Rough figures, taken from calculations and perturbed at random

formula & symmetry & case & theory & remark & result \\
\hline
diamond cubic Si & - & Bi–Cl defect pair (Bi$_{Si}$–Cl$_{i}$) & approximate hybrid DFT (HSE06) & - & association energy for neutral defects (> 0 is attractive) 0.37 eV \\
monoclinic HfO$_{2}$ & - & Ca–Ca defect pair (Ca$_{Hf}$–Ca$_{Hf}$) & approximate hybrid DFT (HSE06) & the host may rearrange around Ca_Hf–Ca_Hf(-1); the host may rearrange around Ca_Hf(0) & association energy for (Ca$_{Hf}$–Ca$_{Hf}$) (q = -1) formed from Ca$_{Hf}$ (q = -1) + Ca$_{Hf}$ (q = 0) (> 0 is attractive) 0.98 eV \\
α-Al$_{2}$O$_{3}$ & R-3c & C–vacancy defect pair (C$_{Al}$–v$_{O}$) & approximate hybrid DFT (HSE06) & a lower state of C_Al–v_O(+4) may be missing; C_Al–v_O(+4) may not be converged; C_Al–v_O can rearrange into a lower defect & association energy for Fermi level at the valence band maximum (> 0 is attractive) -0.05 eV \\